These calculated values have been blurred a little, so none is exact.

The approximate HSE06 with spin–orbit coupling (Ansatz) bulk-to-site segregation energy for a-Y$_{0.33}$Si$_{0.67}$/Si (contact sample 4, dopant: As_Si, plane 3, site 3, NN: 4 Si) is -0.67 eV.
With approximate HSE06 (VASP, unrelaxed, k points: 2), the bulk-to-site segregation energy for an amorphous Ti$_{0.62}$(Si,Ge)0.38 contact to Si$_{0.5}$Ge$_{0.5}$ with As replacing Ge at film site 7 (neighbors: 8 Ti + 1 Si, sample 1) is -1.24 eV.
In approximate r2SCAN (VASP, relaxed), the bulk-to-site segregation energy associated with the S-on-Si defect in atomic layer 4 (site 8, next to 4 Si atoms) of the Si/amorphous Ti$_{0.50}$Si$_{0.50}$ junction, wide sample 9 is about -0.7 eV.
In approximate HSE06 with spin–orbit coupling, the bulk-to-site segregation energy associated with a-Ti$_{0.50}$Si$_{0.50}$/Si (contact sample 11, dopant: Ga_Si, plane 4, site 1, NN: 4 Si) is about -1.06 eV.
Approximate HSE06 with spin–orbit coupling predicts the bulk-to-site segregation energy for P for Si in plane 2 (site 2, with 1 Zr and 4 Si as neighbours) at a contact of amorphous Zr0.50Si0.50 on Si, sample 2 to be -0.83 eV.
In this work, the bulk-to-site segregation energy for P for Si in plane 2 (site 4, with 4 Si as neighbours) at a contact of amorphous Pt0.50Si0.50 on Si, sample 2 at the approximate r2SCAN (VASP, relaxed) level is about -0.5 eV.
We consider the carbon dopant replacing silicon at film site 12, next to 8 Ti and 1 Si atoms, in sample 18 of an amorphous Ti$_{0.50}$Si$_{0.50}$ contact to silicon, for which the approximate r2SCAN (Ansatz, unrelaxed) bulk-to-site segregation energy is about -0.03 eV.
System: In_Si at the a-Ti$_{0.50}$Si$_{0.50}$/Si contact (sample 9, plane 3, site 4, neighbours: 1 Ti, 4 Si); functional: approximate r2SCAN (VASP, relaxed, spin orbit: False); bulk-to-site segregation energy: about -1.4 eV.
The predicted bulk-to-site segregation energy for the S_Si impurity at film site 2 in wide sample 8 of the Si/a-Ti$_{0.50}$Si$_{0.50}$ interface (local coordination 5 Ti + 1 Si), using approximate r2SCAN (VASP, relaxed), is -3.15 eV.
Using approximate r2SCAN (VASP, relaxed), we find that the bulk-to-site segregation energy for a-Ti$_{0.50}$Si$_{0.50}$/Si (contact sample 10, dopant: P_Si, plane 5, site 1, NN: 4 Si) is -0.18 eV.
For a system consisting of the C-on-Ge defect in atomic layer 2 (site 5, next to 3 Ge and 1 Si atoms) of the Si$_{0.5}$Ge$_{0.5}$/amorphous Ti$_{0.50}$(Si,Ge)0.50 junction, wide sample 9, the approximate r2SCAN (Ansatz, unrelaxed) bulk-to-site segregation energy is 0.32 eV.
Here the bulk-to-site segregation energy for As for Si in plane 4 (site 1, with 1 Ge and 3 Si as neighbours) at a contact of amorphous Ti0.50(Si,Ge)0.50 on Si0.5Ge0.5, sample 2 is given by approximate r2SCAN (VASP, relaxed) as about -0.06 eV.
Evaluating the bulk-to-site segregation energy for a-Ti$_{0.50}$Si$_{0.50}$/Si (contact sample 14, dopant: B_Si, plane 2, site 1, NN: 4 Si) with approximate r2SCAN (VASP, unrelaxed, k points: 2) gives about -0.69 eV.
